Rough figures, taken from calculations and perturbed at random

{"compound": "wurtzite ZnO", "system": "Cl on O's site next to Na on Zn's site", "method": "approximate HSE06", "remark": "a level of Na_Zn may be missing", "pair binding energy for a Fermi level at the valence band's top [eV]": 0.25}
{"compound": "zinc-blende GaAs", "system": "As occupying one Ga site as a nearest neighbour of Ga substituting for As", "method": "approximate HSE06", "binding energy of the complex formed via As_Ga(+1) + Ga_As(-1) → As_Ga–Ga_As(0) [eV]": 1.95}
{"compound": "α-quartz SiO2", "system": "C substituting for O immediately neighbouring Ge on the Si sublattice", "method": "approximate HSE06", "remark": "C_O–Ge_Si(+3) can rearrange into a lower defect; C_O–Ge_Si(+3) has rearranged away from the named sites; C_O–Ge_Si(+3) may not be converged; C_O–Ge_Si can rearrange into a lower defect; the host may rearrange around C_O–Ge_Si(+3)", "binding energy (positive if they attract) (C_O(+2) + Ge_Si(0) + h⁺ → C_O–Ge_Si(+3)) [eV]": 2.09}
{"compound": "wurtzite AlN", "system": "substitutional Hf on the Al site as a nearest neighbour of the N_i defect", "method": "approximate HSE06", "defect-pair binding energy for Hf_Al(+1) + N_i(-1) → Hf_Al–N_i(0) [eV]": 1.61}
{"compound": "sphalerite ZnSe", "system": "nearest-neighbor pair of a V_Zn vacancy and Li on the Zn site", "method": "approximate HSE06", "remark": "Li_Zn–v_Zn can rearrange into a lower defect; the host may rearrange around v_Zn(+1)", "pair binding energy at total charge 0 [eV]": 0.82}
{"compound": "4H-SiC", "space_group": "P63mc", "system": "vanadium (V, which isn't a vacancy) on Si's site next to interstitial H", "method": "approximate DFT-HSE06", "E_bind (> 0 is attractive) for vanadium_Si^+ + H_i^+ ⇌ (vanadium_Si-H_i)^2+ [eV]": 0.52}
{"compound": "cubic BN", "system": "Be on B's site next to Mg on B's site", "method": "approximate HSE06", "binding energy of the complex formed via Be_B(-1) + Mg_B(-1) → Be_B–Mg_B(-2) [eV]": -1.27}
{"compound": "litharge-type SnO", "system": "Na in place of one Sn atom beside Ga on the Sn site", "method": "approximate HSE06", "defect-pair binding energy for Ga_Sn(-1) + Na_Sn(-1) → Ga_Sn–Na_Sn(-2) [eV]": 0.13}
{"compound": "monoclinic HfO2", "system": "vacant Hf site beside Sn replacing a Hf atom", "method": "approximate HSE06", "remark": "the host may rearrange around Sn_Hf–v_Hf(0); Sn_Hf–v_Hf can rearrange into a lower defect; the host may rearrange around v_Hf(0)", "binding energy for Sn_Hf(0) + v_Hf(0) → Sn_Hf–v_Hf(0) [eV]": -0.67}
{"compound": "α-Al2O3", "system": "Cl occupying one O site adjacent to Zr on the Al sublattice", "method": "approximate HSE06", "remark": "Cl_O–Zr_Al(-2) has rearranged away from the named sites; the host may rearrange around Cl_O–Zr_Al(-2); the host may rearrange around Cl_O(-1)", "complex binding energy for total charge -2 [eV]": 0.9}
{"compound": "HfZrO4", "space_group": "Pc", "system": "vacant O site next to W occupying one Hf site, an ordered alloy", "method": "approximate HSE06", "binding energy (positive if they attract) (W_Hf(0) + v_O(0) → W_Hf–v_O(0)) [eV]": 0.89}
{"compound": "bixbyite Y2O3", "system": "O vacancy next to an Y vacancy", "method": "approximate HSE06", "charge-conserving binding energy for v_O(0) + v_Y(-3) → v_O–v_Y(-3) [eV]": 0.29}
{"compound": "diamond-cubic Ge", "space_group": "Fd-3m", "system": "vacancy on the Ge sublattice as a nearest neighbour of a single Ge vacancy", "method": "approximate HSE06", "fixed-charge binding energy (q = -4) [eV]": 0.69}
{"compound": "rutile TiO2", "space_group": "P42/mnm", "system": "nearest-neighbor pair of a F_O substitution and substitutional Al on the Ti sublattice", "method": "approximate HSE06", "remark": "sensitive to the host's soft mode", "pair binding energy at total charge 0 [eV]": 0.17}
{"compound": "zinc-blende SiGe", "space_group": "F-43m", "system": "interstitial H beside substitutional Ga on the Si sublattice, an ordered alloy", "method": "approximate HSE06", "pair binding energy (Ga_Si(-1) + H_i(+1) → Ga_Si–H_i(0)) [eV]": 0.82}
{"compound": "monoclinic Ga2O3", "system": "interstitial O atom immediately neighbouring a single Ge atom replacing Ga", "method": "approximate HSE06", "charge-conserving binding energy for Ge_Ga(+1) + O_i(0) → Ge_Ga–O_i(+1) [eV]": 0.11}
{"compound": "diamond cubic Si", "space_group": "Fd-3m", "system": "nearest-neighbour configuration of substitutional Bi on the Si site and Zn occupying one Si site", "method": "approximate HSE06", "binding energy at E_F = mid-gap [eV]": 1.33}
{"compound": "monoclinic ZrO2", "system": "substitutional Cl on the O site and one Ca atom in place of a host Zr atom side by side", "method": "approximate HSE06", "remark": "the host may rearrange around Ca_Zr–Cl_O(+3); Ca_Zr–Cl_O(+3) may not be converged; the host may rearrange around Ca_Zr(0); the host may rearrange around Cl_O(+3)", "binding energy of the +3 complex [eV]": 1.1}
{"compound": "wurtzite GaN", "system": "interstitial H atom immediately neighbouring substitutional O on the N site", "method": "approximate HSE06", "binding energy (positive if they attract) (O_N(+1) + H_i(-1) → O_N–H_i(0)) [eV]": 0.68}
{"compound": "diamond (C)", "system": "As on C's site next to Si on C's site", "method": "approximate HSE06", "binding energy of the -1 complex [eV]": -0.43}
{"compound": "bixbyite In2O3", "system": "V_In vacancy paired with a V_O vacancy", "method": "approximate HSE06", "E_B (neutral) [eV]": 3.76}
{"compound": "HfSiO4", "space_group": "I41/amd", "system": "N on the O site paired with Si substituting for Hf", "method": "approximate HSE06", "E_B (neutral) [eV]": 0.68}
{"compound": "zircon (ZrSiO4)", "system": "first-neighbour pair formed by a vacancy on the O sublattice and substitutional F on the O site", "method": "approximate HSE06", "binding energy of the +1 complex [eV]": 0.2}
{"compound": "zinc-blende InP", "system": "Si_In-V_P pair", "method": "approximate HSE06", "binding energy of the 0 complex [eV]": 0.5}
{"compound": "rhombohedral LaAlO3", "system": "nearest-neighbor pair of an Al vacancy and substitutional Hf on the Al sublattice", "method": "approximate HSE06", "remark": "the host may rearrange around Hf_Al–v_Al(+1)", "association energy for Hf_Al(+1) + v_Al(0) → Hf_Al–v_Al(+1) [eV]": 0.34}
{"compound": "2H-WSe2", "space_group": "P63/mmc", "system": "nearest-neighbour configuration of Mo on the W sublattice and substitutional N on the Se site", "method": "approximate HSE06", "defect-pair binding energy for Mo_W(0) + N_Se(-1) → Mo_W–N_Se(-1) [eV]": 0.04}
{"compound": "zinc-blende ZnTe", "system": "chlorine on the tellurium site paired with chlorine at a tellurium site", "method": "approximate HSE06", "remark": "the host may rearrange around Cl_Te–Cl_Te(0)", "E_B (neutral) [eV]": 1.89}
{"compound": "zinc-blende GaP", "space_group": "F-43m", "system": "Cd_Ga-V_P complex", "method": "approximate HSE06", "remark": "v_P can rearrange into a lower defect", "equilibrium binding energy at the valence band's top [eV]": 1.33}